## ScReCo₂ in Fm3̄m, (111) face
ML-DFT-PBEsol results
E_surf: 2.3 J m-2